* CsBH4 [P42/nmc], interstitial B: ML-DD-RSH-CAM (remark: further charges may be stable) (+/0) thermodynamic transition level above the valence band edge 6.64 eV
* Mg3Ag12Ga [P4/mmm]: ML-DFT (r2SCAN) G 25.8 GPa